These calculated values have been blurred a little, so none is exact

Within approximate hybrid DFT (HSE06), the complex formed by a Si dopant on a Ga site and a C dopant on a Ga site in wurtzite GaN is found to have an association energy for C_Ga^{•} + Si_Ga^{•} + e⁻ → (C_Ga-Si_Ga)^{•} (positive = bound) of 0.66 eV.